Estimated by a model fitted to DFT

Task: estimate the ML-r2SCAN+rVV10 result for I4/mmm TiAl3(101) on Cmcm ZrGe2(010).
Answer: work of interfacial separation 3 J/m^2